ML-r2SCAN predicts that HfNb2Mn3 [C2/m] has a single-crystal elastic constant C12 of 63 GPa.
ML-r2SCAN predicts that BaSrPtAg [Amm2] has a single-crystal elastic constant C12 of 28 GPa.
ML-r2SCAN gives CaCo2B2O7 [Cmcm] a single-crystal elastic constant C12 of 107 GPa.
ML-r2SCAN predicts that tetragonal La2Te [P4/n] has a single-crystal elastic constant C12 of 34 GPa.